{"formula": "LaW2SbO9", "sg": "C2/c, no. 15", "case": "Cl substituting for O, in the growth environment that most promotes this defect", "xc": "ML-r²SCAN with HSE06 band edges", "remark": "further charges may be stable", "E_form (E_F at midgap) [eV]": 1.0}
{"formula": "Be2GeSiAs4", "sg": "Pc, no. 7", "case": "H in an interstitial position", "xc": "an ML model of the study of a defect (r²SCAN+rVV10, against HSE06's band edges)", "remark": "further charges may be stable", "E_f(defect) at E_F = (E_V + E_C)/2 for the most favorable chemical potentials [eV]": 2.1}
{"formula": "LuTaO4 (lutetium tantalate)", "sg": "P2/c, no. 13", "case": "W substituting for Ta", "xc": "an ML model of the study of a defect (r²SCAN, against HSE06's band edges)", "remark": "further charges may be stable", "E_f(defect) at E_F = (E_V + E_C)/2 for the most favorable chemical potentials [eV]": -0.4}
{"formula": "BaCa3SiO6", "sg": "P1, no. 1", "case": "C substituting for O, in the growth environment that most promotes this defect", "xc": "ML-r²SCAN with HSE06 band edges", "remark": "further charges may be stable", "E_form (E_F at midgap) [eV]": 3.4}
{"formula": "Sr2Si (distrontium silicide)", "sg": "Pnma, no. 62", "case": "Y substituting for Sr, in the growth environment that most promotes this defect", "xc": "ML-r²SCAN with HSE06 band edges", "remark": "further charges may be stable", "E_form (E_F at midgap) [eV]": 0.0}
{"formula": "LiGaGe2Se6", "sg": "Cc", "case": "Ge vacancy, in the growth that favours it most", "xc": "ML-r²SCAN with HSE06 band edges", "remark": "further charges may be stable", "E_form (E_F at midgap) [eV]": 1.5}
{"formula": "SnS2 (tin disulfide)", "sg": "R-3m, no. 166", "case": "C substituting for S, in the growth environment that most promotes this defect", "xc": "ML-r²SCAN+rVV10 with HSE06 band edges", "remark": "further charges may be stable", "E_form (E_F at midgap) [eV]": 3.8}
{"formula": "GeIrSe", "sg": "P21, no. 4", "case": "H in an interstitial position, in the growth environment that most promotes this defect", "xc": "ML-r²SCAN with HSE06 band edges", "remark": "further charges may be stable", "E_form (E_F at midgap) [eV]": 1.2}
{"formula": "HfO(NO3)2 (hafnyl nitrate)", "sg": "Immm, no. 71", "case": "N vacancy defect, in the growth environment that most promotes this defect", "xc": "ML-r²SCAN with HSE06 band edges", "remark": "further charges may be stable", "E_form (E_F at midgap) [eV]": 3.2}
{"formula": "K3GeTe3", "sg": "C2/c, no. 15", "case": "H in an interstitial position", "xc": "an ML model of the study of a defect (r²SCAN+rVV10, against HSE06's band edges)", "remark": "further charges may be stable", "E_f(defect) at E_F = (E_V + E_C)/2 for the most favorable chemical potentials [eV]": 1.6}
{"formula": "Cu2GeI4", "sg": "P-3m1", "case": "interstitial Au", "xc": "an ML model of the study of a defect (r²SCAN+rVV10, against HSE06's band edges)", "remark": "further charges may be stable", "E_f(defect) at E_F = (E_V + E_C)/2 for the most favorable chemical potentials [eV]": 1.5}
{"formula": "Cd4TeS3", "sg": "Pmn21, no. 31", "case": "Te self-interstitial, in the growth environment that most promotes this defect", "xc": "ML-r²SCAN+rVV10 with HSE06 band edges", "remark": "further charges may be stable", "E_form (E_F at midgap) [eV]": 1.9}
{"formula": "Sc2CF2", "sg": "P-3m1, no. 164", "case": "B substituting for C, in the growth environment that most promotes this defect", "xc": "ML-r²SCAN+rVV10 with HSE06 band edges", "remark": "further charges may be stable", "E_form (E_F at midgap) [eV]": 1.5}
{"formula": "Sr3Ti2O7", "sg": "I4/mmm", "case": "Ba on Sr's site", "xc": "an ML model of the study of a defect (r²SCAN, against HSE06's band edges)", "remark": "further charges may be stable", "E_f(defect) at E_F = (E_V + E_C)/2 for the most favorable chemical potentials [eV]": 0.2}
{"formula": "BaLa2O4", "sg": "Pnma", "case": "N on O's site, in the growth that favours it most", "xc": "ML-r²SCAN with HSE06 band edges", "remark": "further charges may be stable", "E_form (E_F at midgap) [eV]": 1.3}
{"formula": "Ag2ZnSiTeO3", "sg": "Cm, no. 8", "case": "Te vacancy defect, in the growth environment that most promotes this defect", "xc": "ML-r²SCAN with HSE06 band edges", "remark": "further charges may be stable", "E_form (E_F at midgap) [eV]": 1.5}
{"formula": "BaSr3O4", "sg": "Cmmm, no. 65", "case": "Si substituting for O, in the growth environment that most promotes this defect", "xc": "ML-r²SCAN with HSE06 band edges", "remark": "further charges may be stable", "E_form (E_F at midgap) [eV]": 3.3}
{"formula": "Cd4Se3Te", "sg": "Pmn21, no. 31", "case": "Se antisite on the Cd site, in the growth environment that most promotes this defect", "xc": "ML-r²SCAN+rVV10 with HSE06 band edges", "remark": "further charges may be stable", "E_form (E_F at midgap) [eV]": 1.7}
{"formula": "AgGaGeS4 (AGGS)", "sg": "I-4, no. 82", "case": "Mg substituting for Ga, in the growth environment that most promotes this defect", "xc": "ML-r²SCAN with HSE06 band edges", "remark": "further charges may be stable", "E_form (E_F at midgap) [eV]": 0.3}
{"formula": "Rb3Na4Zr4TlCl24", "sg": "P2/c, no. 13", "case": "Cl vacancy defect, in the growth environment that most promotes this defect", "xc": "ML-r²SCAN+rVV10 with HSE06 band edges", "remark": "further charges may be stable", "E_form (E_F at midgap) [eV]": 0.5}
{"formula": "K3LiHf2S6", "sg": "C2/m", "case": "V on Hf's site", "xc": "an ML model of the study of a defect (r²SCAN, against HSE06's band edges)", "remark": "further charges may be stable", "E_f(defect) at E_F = (E_V + E_C)/2 for the most favorable chemical potentials [eV]": 0.6}
{"formula": "CaBr2·6H2O", "sg": "P321, no. 150", "case": "C substituting for O, in the growth environment that most promotes this defect", "xc": "ML-r²SCAN+rVV10 with HSE06 band edges", "remark": "further charges may be stable", "E_form (E_F at midgap) [eV]": 3.9}
{"formula": "Cs2CdGeTe4", "sg": "C2, no. 5", "case": "Sb substituting for Cd, in the growth environment that most promotes this defect", "xc": "ML-r²SCAN+rVV10 with HSE06 band edges", "remark": "further charges may be stable", "E_form (E_F at midgap) [eV]": 0.7}
{"formula": "ScF3 (scandium fluoride)", "sg": "Cmcm, no. 63", "case": "H in an interstitial position, in the growth environment that most promotes this defect", "xc": "ML-r²SCAN with HSE06 band edges", "remark": "further charges may be stable", "E_form (E_F at midgap) [eV]": 0.9}